Estimates from a network trained on simulations for materials that may not exist (not first-principles results):

Q: What does ML-r2SCAN+rVV10 give for Ge32Ga15Te53 glass (remark: a learned potential made the glass)?
A: The Young's modulus (Y) is 29.4 GPa.

Task: estimate the ML-r2SCAN+rVV10 with HSE06 band edges result for the palladium(111)–single-layer WSSe (S side down) interface (remark: this method failed a lab check).
Answer: n-SBH 0.90 eV

Q: What does ML-r2SCAN give for 68Sc2O3–26Ta2O5–6Bi2O3 glass (mol%) (remark: a learned potential made the glass)?
A: The static dielectric constant ε_0 is 21.7.

Q: What does ML-r2SCAN give for hexagonal Y2PtAs2 [P6_3/mmc]?
A: The ΔE_f is -1.52 eV atom⁻¹.

Q: What does ML-r2SCAN+rVV10 give for a rhombohedral CuSb2Te(01-18) slab [R-3m]?
A: The E_vac − E_F is 4.52 eV.

Q: What does ML-r2SCAN give for amorphous Si61Mg39 oxynitride with 38% N (remark: a learned potential made the glass)?
A: The per-atom formation energy is -2.17 eV atom⁻¹.

Task: estimate the ML-r2SCAN+rVV10 result for amorphous Ni48Al36Ba16 oxide (remark: a learned potential made the glass).
Answer: energy of formation ΔE_f -2.53 eV atom⁻¹

Task: estimate the ML-r2SCAN result for cubic Rb3GaO3 [P2_13] (at 300 K).
Answer: k_L (no isotope scattering) 0.74 W/m·K

Q: What does ML-HSE06 give for Mn_Zn in cubic zinc indate (ZnIn2O4) [Fd-3m] (remark: further charges may be stable)?
A: The (0/+1) donor level above the valence band is 1.20 eV.

Task: estimate the ML-HSE06 result for Hg_i in monoclinic K3HgF7 [Cm] (remark: further charges may be stable).
Answer: (0/+1) donor level above the valence band 1.77 eV

Q: What does ML-r2SCAN with HSE06's shift give for As11Se89 glass (remark: a learned potential made the glass; this method failed a lab check)?
A: The estimated E_g (Tauc) is 1.48 eV.

Q: What does ML-r2SCAN+rVV10 give for Cr/Si site exchange in tetragonal Cu2CrSiS4 [I-42m] (charge: 0)?
A: The formation energy of a close antisite pair is 2.00 eV.

Task: estimate the ML-r2SCAN+rVV10 result for amorphous Si52Cu48 oxynitride with 18% N (remark: a learned potential made the glass).
Answer: energy of formation ΔE_f -2.00 eV atom⁻¹

Q: What does ML-r2SCAN give for the (10-11) surface of Ti6Ru7Ga [R-3]?
A: The E_vac − E_F is 3.95 eV.

Task: estimate the ML-r2SCAN result for an orthorhombic Ba21Ca3Sc16N32(011) slab [P2_12_12_1] (from the bulk band edges).
Answer: ionization energy 2.17 eV

Q: What does ML-r2SCAN+rVV10 give for rhombohedral MoAl2S4 [R-3m]?
A: The ΔE_f is -1.04 eV atom⁻¹.

Q: What does an ML model of a dielectric-dependent hybrid + spin-orbit coupling give for the junction between β-Ga2O3 and β-AlGaO3 (substrate: β-Al1.25In0.5Ga0.25O3(010)) (remark: this method failed a lab check)?
A: The valence band discontinuity ΔE_v (positive if higher in β-Ga2O3) is 0.01 eV.

Task: estimate the ML-r2SCAN result for rhombohedral TiMoCr2C4 [R-3m].
Answer: rigidity modulus 192 GPa

Q: What does ML-r2SCAN+rVV10 give for Y7Si2Se2 [Imm2]?
A: The rigidity modulus is 39.7 GPa.

Task: estimate the ML-r2SCAN0 result for triclinic Rb2Hf3O6(O2) [P-1] (remark: without LO-TO splitting).
Answer: ω_max(Γ) 973 cm^-1

Task: estimate the ML-r2SCAN result for monoclinic Na2Sr2IN2F [P2_1/m].
Answer: ΔE_f -1.43 eV atom⁻¹

Q: What does ML-r2SCAN+rVV10 with HSE06 band edges give for the zirconium(0001) [P6_3/mmc]/AgLaOS(001) [P4/nmm] contact (remark: this method failed a lab check)?
A: The n-SBH is 0.61 eV.

Q: What does ML-r2SCAN give for a film of Au3Ta on amorphous hafnium silicate (remark: a learned potential made the glass; this method failed a lab check)?
A: The effective work function (EWF) is 4.65 eV.

Task: estimate the ML-r2SCAN+rVV10 with HSE06 band edges result for the magnesium diboride (10-11) [P6/mmm]/KPrTe2(10-14) [R-3m] contact (remark: this method failed a lab check; 4f levels left out).
Answer: n-SBH 0.34 eV

Q: What does ML-r2SCAN give for amorphous Si91Mg9 oxynitride with 40% N (remark: a learned potential made the glass)?
A: The per-atom formation energy is -2.07 eV atom⁻¹.

Q: What does ML-r2SCAN give for V_W^× in orthorhombic CaWGa4 [Pbam] (W-rich)?
A: The defect formation energy is 1.35 eV.

Q: What does ML-r2SCAN+rVV10 with HSE06 band edges give for the zinc(0001)/magnesium fluoride (100) interface?
A: The n-SBH is 2.16 eV.

Task: estimate the ML-r2SCAN result for Ca/Ru site exchange in monoclinic Ca4Ru2O9 [P2_1/c] (charge: 0).
Answer: formation energy of a close antisite pair 2.87 eV

Task: estimate the ML-r2SCAN+rVV10 with HSE06 band edges result for Fd-3m ZrW2(111) on P41212 TeO2(101) (remark: this method failed a lab check).
Answer: n-SBH 1.47 eV

Task: estimate the ML-r2SCAN+rVV10 result for the rhenium(0001)/W-ended ditungsten boride (001) interface (remark: this method failed a lab check).
Answer: interfacial cleavage energy 6.06 J/m^2

Task: estimate the ML-HSE06 result for rhombohedral Gd2NiZrO6 [R3].
Answer: ΔE_f -3.11 eV atom⁻¹

Task: estimate the ML-r2SCAN result for orthorhombic RbGd(SeO4)2 [Cccm].
Answer: estimated bandgap 4.60 eV